Crystal & Symmetry & Case & Functional & Remark & Result \\
\hline
Co2GeS4 & I-4 & - & ML-r2SCAN+rVV10 & - & lattice contribution to the thermal conductivity at room temperature (directional average, single isotope per element, r2SCAN + BTE) 14.7 W/(m K) \\
junction between InP and In0.625Al0.25Ga0.125As0.5P0.5 on a (001) InP substrate & - & - & ML-HSE06 with spin–orbit coupling & this method failed a lab check & conduction band offset (In0.625Al0.25Ga0.125As0.5P0.5 relative to InP) 0.12 eV \\
SrPm2Si4 & Immm & (001) surface & ML-r²SCAN & - & workfunction 2.25 eV \\
P63/mmc WB2(0001) on Pnma Na2S5(110) & - & - & ML-r2SCAN+rVV10 with HSE06 band edges & this method failed a lab check & E_c − E_F at the interface 1.97 eV \\
MgEr contact on α-Ga2O3 (0001) & - & - & ML-r²SCAN & - & specific interfacial energy -6.48 J/m2 \\
As2S3 & C2/m & - & ML-HSE & - & predicted VBM–CBM gap 1.52 eV \\
Ta3Re3Co2B & P-62m & (30-31) surface & ML-r²SCAN & - & surface energy per unit area 3.24 J/m2 \\
Ti2V5C4N3 & R-3m & (01-12) surface & ML-r²SCAN & - & workfunction 3.90 eV \\
VAl35As18P18 & Pm & - & ML-r2SCAN+rVV10 & - & predicted VBM–CBM gap 0.87 eV \\
Sc30CuSn9Te10 & P6_3mc & (10-10) surface & ML-r²SCAN & - & surface energy per unit area 0.90 J/m2 \\
In2ZrS5 & P-3m1 & - & ML-r²SCAN & - & optical dielectric constant 7.28 \\
Mg2BaS3 & Cc & - & ML-r²SCAN & - & low-frequency dielectric constant 10.6 \\